Surrogate-model predictions

{"compound": "orthorhombic Ag2BaSnSe4 (001) on a hexagonal CdSe (11-20) substrate", "method": "surrogate r²SCAN+rVV10", "work per unit area to separate the interface into two free surfaces [J m-2]": 0.63}
{"compound": "cubic VTc (110) on a tetragonal LaOF (101) substrate", "method": "surrogate r²SCAN+rVV10", "remark": "this method failed a lab check: work of separation", "work per unit area to separate the interface into two free surfaces [J m-2]": 1.37}
{"compound": "Mg (0001)/C-terminated Ti3AlC (111) interface", "method": "surrogate r²SCAN+rVV10", "remark": "this method has passed no lab check, and failed one on pairs that react", "reversible work per unit area to separate the interface into two free surfaces [J m-2]": 2.53}
{"compound": "tetragonal Mo2B (101) on an orthorhombic Ag3Sn (001) substrate", "method": "surrogate r²SCAN+rVV10", "work per unit area to separate the interface into two free surfaces [J m-2]": 2.82}